Estimates, from a fitted model

# ML-estimated coefficient of thermal conductivity [W/(m K)]; ML-estimated formation enthalpy [eV/atom]
TiNiBi | 7.9, -0.32
Ag₃GaAs₂ | 2.38, -0.07
IF₃ | 1.14, -1.33
cubic LiBiTe₂ (#225) | 0.71, -0.54
HfTeO₄ | 2.14, -2.47
Ta2S0.3O0.7 | 4.13, -1.17
ZnO₀.₉₉Be₀.₀₁P₀.₀₄ | 12.6, -1.82
AlSI | 2.04, -1.11